Surrogate-model predictions

compound & method & W_sep [J/m^2] \\
\hline
B(10-11) (R-3m) deposited on MgTe(10-10) (P63mc) & ML-estimated r2SCAN+rVV10 & 1.35 \\
TaN(10-10) (P-6m2) deposited on Nb(111) (Im-3m) & ML-estimated r2SCAN+rVV10 & 3.15 \\